| compound | space group | case | functional | result |
|---|---|---|---|---|
| CaB12C2 | Imma | temperature: 300 | ML-r²SCAN | κL (avg., isotopically pure, 300 K, r2SCAN-BTE) 58 W/mK |
| CdGa2O4 | R3m | at 300 K | ML-r²SCAN | lattice thermal conductivity κ_pure of isotopically pure material 3.06 W/mK |
| Al2BaSeS10 | Pca2_1 | - | ML-r²SCAN | κL (avg., isotopically pure, 300 K, r2SCAN-BTE) 0.56 W/mK |
| Fr2LiAlP2 | Ibam | - | ML-r2SCAN+rVV10 | κL (avg., isotopically pure, 300 K, r2SCAN-BTE) 2.48 W/mK |
| BaCo4O5 | I-4 | temperature: 300 | ML-r²SCAN | κL (avg., isotopically pure, 300 K, r2SCAN-BTE) 2.60 W/mK |
| V4S9Cl4 | P4/nmm | at 300 K | ML-r2SCAN+rVV10 | lattice thermal conductivity κ_pure of isotopically pure material 2.06 W/mK |
| SbS5 | C2 | at 300 K | ML-r2SCAN+rVV10 | lattice thermal conductivity κ_pure of isotopically pure material 1.09 W/mK |
| Zn4Te3Se | Pmm2 | temperature: 300 | ML-r2SCAN+rVV10 | κL (avg., isotopically pure, 300 K, r2SCAN-BTE) 12.8 W/mK |
| Rb2Ge2S5 | C2/c | - | ML-r2SCAN+rVV10 | κL (avg., isotopically pure, 300 K, r2SCAN-BTE) 0.45 W/mK |
| PdO2 | Fd-3m | at 300 K | ML-r²SCAN | lattice thermal conductivity κ_pure of isotopically pure material 84 W/mK |
| BaN2H4 | I4_1/amd | at 300 K | ML-r²SCAN | lattice thermal conductivity κ_pure of isotopically pure material 2.31 W/mK |
| WSb2O6 | C2/m | temperature: 300 | ML-r2SCAN+rVV10 | κL (avg., isotopically pure, 300 K, r2SCAN-BTE) 3.7 W/mK |
| C22H24S2 | P-1 | at 300 K | ML-r2SCAN+rVV10 | lattice thermal conductivity κ_pure of isotopically pure material 1.76 W/mK |
| BeCu2SiO2S2 | C2 | - | ML-r2SCAN+rVV10 | κL (avg., isotopically pure, 300 K, r2SCAN-BTE) 5.3 W/mK |
| CaMgGe2As4 | P-1 | - | ML-r2SCAN+rVV10 | κL (avg., isotopically pure, 300 K, r2SCAN-BTE) 2.03 W/mK |
| AuSeO3 | P-1 | - | ML-r2SCAN+rVV10 | κL (avg., isotopically pure, 300 K, r2SCAN-BTE) 3.3 W/mK |
| Ga3Al3P2S6 | Cm | temperature: 300 | ML-r2SCAN+rVV10 | κL (avg., isotopically pure, 300 K, r2SCAN-BTE) 15.3 W/mK |
| Ga9Tl3As4O12 | P2/m | at 300 K | ML-r²SCAN | lattice thermal conductivity κ_pure of isotopically pure material 1.39 W/mK |
| CrSb2S4Br | C2/m | at 300 K | ML-r2SCAN+rVV10 | lattice thermal conductivity κ_pure of isotopically pure material 2.49 W/mK |
| AlMgSbTe | Pmn2_1 | temperature: 300 | ML-r2SCAN+rVV10 | κL (avg., isotopically pure, 300 K, r2SCAN-BTE) 14.3 W/mK |
| Sc3CuO6 | C2/m | at 300 K | ML-r²SCAN | lattice thermal conductivity κ_pure of isotopically pure material 9.3 W/mK |
| EuSr2SbO6 | P2_1/c | at 300 K | ML-r²SCAN | lattice thermal conductivity κ_pure of isotopically pure material 3.16 W/mK |
| CsBS2 | R-3m | - | ML-r2SCAN+rVV10 | κL (avg., isotopically pure, 300 K, r2SCAN-BTE) 0.66 W/mK |
| Ga4ScKTe8 | P-42m | at 300 K | ML-r2SCAN+rVV10 | lattice thermal conductivity κ_pure of isotopically pure material 1.08 W/mK |